Estimates, from a fitted model

Table. ML-estimated point of fusion [K].
CoBr3 = 503
Au3 Ca1 = 1420
SbSn3 = 526
B1 Ga1 Ge2 O13 Y4 = 1900
thallium(III) bromide = 427
Ta1.78Mn1.22 = 2146
As1 Ti3 = 1893
Al4 Sn5 = 614
In9 Ru8 Zr26 = 1646
I6 Pr1 Tl3 = 752
thallium(III) chloride (space group No. 12) = 443
Cs3 I6 Tb1 = 992
Nb2 S3 (space group No. 12) = 1701
ytterbium disilicide = 1574
Ce3 O4 = 2489
Ba3 Be2 O5 = 1807